{"compound": "a-La0.4Ta0.27Si0.17Y0.16O1.855", "method": "ML-r2SCAN", "remark": "a learned potential made the glass", "static dielectric constant": 18.5}
{"compound": "amorphous Si82C5N7B6 at 2.429 g/cm³", "method": "ML-r2SCAN", "remark": "a learned potential made the glass", "static dielectric constant": 18.5}